| Compound | Theory | Remark | Schottky barrier to the conduction band [eV] |
|---|---|---|---|
| Pnma NiSi(001) on Pbca PdS2(001) | ML-r2SCAN+rVV10 with HSE06 band edges | this method failed a lab check | 0.3 |
| tetragonal Mo2N (001) on top of hexagonal CuAlO2 (10-10) | ML-r2SCAN+rVV10 with HSE06 band edges | this method failed a lab check | 1.3 |
| Pbam Y4C5(100) on R-3m Rb2O(0001) | ML-r2SCAN+rVV10 with HSE06 band edges | this method failed a lab check | 1.7 |
| cubic Mo (110) on top of orthorhombic Ag2GeS3 (100) | ML-r2SCAN+rVV10 with HSE06 band edges | this method failed a lab check | 0.7 |
| cubic Mo (100) on top of orthorhombic CaSO4 (010), coincidence cell 4 | ML-r2SCAN+rVV10 with HSE06 band edges | this method failed a lab check | 2.6 |
| TiSi2 (021) (Cmcm) on top of monoclinic NiPS3 (001) | ML-r2SCAN+rVV10 with HSE06 band edges | this method failed a lab check | 1.1 |
| TaN (10-11) (P-6m2) on top of hexagonal LiO (11-20) | ML-r2SCAN+rVV10 with HSE06 band edges | this method failed a lab check | 1.5 |
| Fm-3m Ag(111) on R-3m KTbS2(10-14) | ML-r2SCAN+rVV10 with HSE06 band edges | this method failed a lab check; 4f levels left out | 0.8 |
| tetragonal Mo5Si3 (100) on top of cubic BaZrO3 (110) | ML-r2SCAN+rVV10 with HSE06 band edges | this method failed a lab check | 0.8 |
| trigonal TiSe2 (0001) on top of orthorhombic SiSe2 (110) | ML-r2SCAN+rVV10 with HSE06 band edges | this method failed a lab check | 1.7 |
| cubic TiN (100) on top of monoclinic ZrO2 (11-1) | ML-r2SCAN+rVV10 with HSE06 band edges | this method failed a lab check | 0.8 |
| cubic HfC (100) on top of trigonal Ge2As2Te5 (0001) | ML-r2SCAN+rVV10 with HSE06 band edges | this method failed a lab check | 0.0 |